Estimated by a model fitted to DFT

compound	symmetry	system	functional	remark	result
wurtzite AlN	-	beryllium–vacancy defect pair (Be_i–V_Al)	ML-HSE06 hybrid DFT	shallow levels aren't counted	(+/0) charge transition level above the VBM 1.15 eV
theta-Al2O3	C2/m	Ca on Al's site next to Li on Al's site	ML-predicted HSE06 hybrid DFT	shallow levels aren't counted	(+/0) charge transition level above the VBM 0.51 eV
beta-SiC	-	bismuth–arsenic defect pair (Bi_C–As_C)	ML-predicted HSE06 hybrid DFT	shallow levels aren't counted	(2+/+) charge transition level above the VBM 1.74 eV
MgO	Fm-3m	Ge on Mg's site next to interstitial O	ML-estimated HSE06 hybrid DFT	shallow levels aren't counted	(0/2−) charge transition level above the VBM 5.08 eV